Machine-learning estimates for possibly hypothetical materials

[ML-vdW-DF3-opt2] Al2AsCdSbSe4 (R3m): formation energy from the elements = -0.53 eV atom⁻¹